These calculated values have been blurred a little, so none is exact

| crystal | space group | case | method | remark | result |
|---|---|---|---|---|---|
| α-Al2O3 | R-3c | Ge on Al's site | approximate DFT-HSE06 | some electrons of Ge_Al(-3) may be the host's own | (1−/3−) defect level above the top of the valence band 7.26 eV |
| wurtzite AlN | - | C–Ga defect pair (CN–GaAl) | approximate DFT-HSE06 | - | binding energy of the complex for n-type limit, EF = Ec (isolated defects minus complex) -0.21 eV |
| diamond-cubic Si | Fd3̄m | diffusion of the Sn_Si-V_Si complex, charge state -1, unpaired electrons: 1 | approximate DFT-r2SCAN | - | 3D migration energy barrier Em 1.27 eV |
| β-Ga₂O₃ | C2/m | In–Mg defect pair (InGa–MgGa) | approximate DFT-HSE06 | - | binding energy of the complex for (In_Ga-Mg_Ga)[1−] formed from In_Ga[0] + Mg_Ga[1−] (isolated defects minus complex) 0.06 eV |
| alpha-GaN | - | Al–vacancy defect pair (AlGa–VGa) | approximate DFT-HSE06 | - | binding energy of the complex for EF = Ev + Eg/2 (isolated defects minus complex) 0.43 eV |
| monoclinic HfO₂ | P2₁/c | Al–S defect pair (AlHf–SO) | approximate DFT-HSE06 | the host may rearrange around Al_Hf–S_O(+5); Al_Hf–S_O(+5) may not be converged; the host may rearrange around S_O(+6); S_O(+6) may not be converged; a level of Al_Hf–S_O may be missing | binding energy of the complex for (Al_Hf-S_O)[5+] formed from Al_Hf[1−] + S_O[6+] (isolated defects minus complex) 3.73 eV |
| TiSi2 | Fddd | Mg migration by the vacancy mechanism, C54, on Ti's site, paired with a vacancy of Ti | approximate DFT-r2SCAN | 2 of the search's elastic bands or relaxations gave no result, which could hide a lower path | 3D migration energy barrier Em 4.79 eV |
| 4H-SiC | P6₃mc | Be–O defect pair (BeSi–OC) | approximate DFT-HSE06 | - | binding energy of the complex for n-type limit, EF = Ec (isolated defects minus complex) 1.79 eV |